Machine-learning estimates for materials that may not exist (not simulated directly):

ML-r2SCAN+rVV10 with HSE06 band edges gives Cm ScAl3N4(010) [wurtzite (11-20)] on F-43m GaAs(111)A, fit 2 a valence offset (film less substrate) of -2.27 eV.